Estimates for ideal, clean interfaces

C2/m Nb6C5 (110)/P4/mmm MnGa (001) stack
functional: ML-r²SCAN+rVV10
ideal work of separation (W_sep): 3.92 J m-2

Pnma NiGe (101)/F-43m AlAs (111)A stack
functional: ML-r²SCAN+rVV10
remark: this method failed a lab check: work of separation
ideal work of separation (W_sep): 1.6 J m-2

I-42d CdSnAs2 (110)/F-43m TaRuSb (110) stack
functional: ML-r²SCAN+rVV10
ideal work of separation (W_sep): 2.24 J m-2

R-3m RbSmS2(10-14) on P42/mnm FeGa3(101)
functional: ML-r²SCAN+rVV10
ideal work of separation (W_sep): 1.04 J m-2